Task: estimate the ML-r²SCAN result for La9Ge7Ir3Pt15 (P21/m).
Answer: total DOS at the Fermi energy 0.402 per eV per atom

Q: What does ML-r²SCAN give for Pt6SnBi (Cmcm)?
A: The total DOS at the Fermi energy is 0.542 per eV per atom.